Surrogate-model predictions

Within estimated r2SCAN+rVV10, Fm-3m NbN(100) on P63/mmc Ta2GaC(0001) is found to have a work per unit area to separate the interface into two free surfaces of 3.5 J m⁻².